ML estimates for real and hypothetical materials (not simulated directly).

ML-r²SCAN+rVV10 run on bilayer FeTe (remark: this method failed a lab check) finished: work of separation = 0.324 J/m²
ML-r²SCAN+rVV10 run on TeS glass (atomic ratio Te:S = 86:14) (remark: a learned potential made the glass) finished: density = 5.43 g/cm³
ML-r2SCAN meta-GGA run on orthorhombic N2 Te1 Zr2 (Immm) finished: formation energy = -1.64 eV/atom
ML-r²SCAN+rVV10 run on orthorhombic Bi1 Ga1 Mn1 Y2 (Cmmm) finished: predicted band gap = 0.00 eV